Estimates for ideal, clean interfaces

P4/mmm TiAlN2(001) [rock salt (100)] on Pbcn Rh2O3(100) by ML-estimated r2SCAN+rVV10 (remark: this method failed a lab check: work of separation) => work of separation 3.42 J/m2
C2/c Ta2O5(100) on I-42m Cu2CdSnTe4(101) by ML-estimated r2SCAN+rVV10 => work of separation 0.45 J/m2
film of Cu<sub>3</sub>Au(111) on MgF<sub>2</sub>(110) by ML-estimated r2SCAN+rVV10 (remark: this method failed a lab check: a work of adhesion's change between two substrates) => work of separation 0.53 J/m2
hexagonal Zr<sub>5</sub>Si<sub>3</sub>(0001) deposited on tetragonal Y<sub>2</sub>BiO<sub>2</sub>(101) by ML-estimated r2SCAN+rVV10 => work of separation 2.33 J/m2
tetragonal WSi<sub>2</sub>(101) deposited on cubic Ni<sub>3</sub>Si(111) by ML-estimated r2SCAN+rVV10 => work of separation 4.12 J/m2
hexagonal SrPd<sub>5</sub>(0001) deposited on tetragonal CuAl<sub>2</sub>(110) by ML-estimated r2SCAN+rVV10 => work of separation 4.18 J/m2
cubic TbMg(110) deposited on TiO<sub>2</sub>(110) [P4<sub>2</sub>/mnm] by ML-estimated r2SCAN+rVV10 (remark: this method failed a lab check: work of separation) => work of separation 2.85 J/m2
cubic HfO<sub>2</sub>(110) deposited on cubic MgSe<sub>2</sub>(110) by ML-estimated r2SCAN+rVV10 => work of separation 1.34 J/m2
hexagonal Mg(0001) deposited on hexagonal Ru(10-11) by ML-estimated r2SCAN+rVV10 => work of separation 3.16 J/m2
I4/mcm CoSn2(101) on P63/mmc Ti2GaN(0001) by ML-estimated r2SCAN+rVV10 => work of separation 3.67 J/m2
cubic V<sub>3</sub>Sb(110) deposited on cubic Au(110) by ML-estimated r2SCAN+rVV10 => work of separation 4.49 J/m2
cubic AlSb(111)B deposited on rhombohedral Bi<sub>2</sub>Te<sub>2</sub>Se(0001) by ML-estimated r2SCAN+rVV10 => work of separation 0.33 J/m2